Machine-learning estimates, not calculations

ML-predicted r2SCAN+rVV10 gives Zr (10-11)/tetragonal PbTiO$_3$ (210) (remark: this method failed a lab check: work of separation) a work of separation of 3.29 J m-2. ML-predicted r2SCAN+rVV10 predicts that Ti-ended Ti$_2$GaC (0001) covered by Ir (111) (remark: this method has passed no lab check, and failed one on pairs that react) has a work of separation of 6.16 J m-2. ML-predicted r2SCAN+rVV10 gives SrPd$_5$ (11-21)/ZnO$_2$H$_2$ (001) (remark: this method failed a lab check: work of separation) a work of separation of 1.39 J m-2. ML-predicted r2SCAN+rVV10 gives I4/mmm TiAl3(001) on P21/m TiS3(001) (remark: this method failed a lab check: work of separation) a work of separation of 2.03 J m-2. ML-predicted r2SCAN+rVV10 gives bcc W (110)/TiSi$_2$ (001) [Fddd] a work of separation of 4.85 J m-2. ML-predicted r2SCAN+rVV10 gives Cr (100)/PrMg (100) a work of separation of 2.45 J m-2. ML-predicted r2SCAN+rVV10 predicts that P42/mnm CrO2(110) on Cmcm Zr3AlN(021) has a work of separation of 4.51 J m-2. ML-predicted r2SCAN+rVV10 gives RuO$_2$ (100)/Ni$_2$Ge (001) a work of separation of 2.42 J m-2. ML-predicted r2SCAN+rVV10 gives Pm-3m TbHg(100) on I4/mcm CoSn2(101) a work of separation of 2.57 J m-2. ML-predicted r2SCAN+rVV10 predicts that Bi$_2$Ti$_4$O$_{11}$ (20-1)/Ho$_2$O$_2$Se (0001) has a work of separation of 0.89 J m-2. ML-predicted r2SCAN+rVV10 predicts that F-43m CdS(110) on P42/mnm MgH2(101) has a work of separation of 0.72 J m-2. ML-predicted r2SCAN+rVV10 predicts that ScTe (10-10)/ScSi (010) has a work of separation of 0.72 J m-2. ML-predicted r2SCAN+rVV10 gives cubic PbTiO$_3$ (100)/CuInSe$_2$ (110) a work of separation of 0.72 J m-2. ML-predicted r2SCAN+rVV10 predicts that HfN (100)/AuSn (10-10) has a work of separation of 1.49 J m-2. ML-predicted r2SCAN+rVV10 gives I41/amd WB(112) on P4/mmm TiAlN2(001) [rock salt (100)] a work of separation of 2.65 J m-2. ML-predicted r2SCAN+rVV10 gives Ti (0001)/Mo$_2$C (010) a work of separation of 5.32 J m-2. ML-predicted r2SCAN+rVV10 predicts that P6/mmm TaB2(10-11) on I-4 Ni3P(100) has a work of separation of 3.28 J m-2. ML-predicted r2SCAN+rVV10 predicts that LuRh$_2$ (100)/CoSi$_2$ (110) has a work of separation of 3.67 J m-2. ML-predicted r2SCAN+rVV10 predicts that P63/m Nb3Te4(10-10) on I41/a SrMoO4(001) (remark: this method failed a lab check: work of separation) has a work of separation of 0.95 J m-2. ML-predicted r2SCAN+rVV10 gives Nb$_2$B$_3$ (010)/BP (110) (remark: this method failed a lab check: work of separation) a work of separation of 3.41 J m-2. ML-predicted r2SCAN+rVV10 predicts that P63/mmc Tm(10-10) on Im-3m W(100) has a work of separation of 3.91 J m-2. ML-predicted r2SCAN+rVV10 predicts that tetragonal zirconia-type HfO$_2$ (101) covered by Al$_3$Sc (111) (remark: this method failed a lab check: a work of adhesion's change between two substrates) has a work of separation of 1.3 J m-2. ML-predicted r2SCAN+rVV10 gives PbF$_2$ (111)/BaCu$_2$Se$_2$ (101) a work of separation of 0.88 J m-2. ML-predicted r2SCAN+rVV10 gives BaZnO$_2$ (10-10)/MgF$_2$ (110) a work of separation of 1.41 J m-2.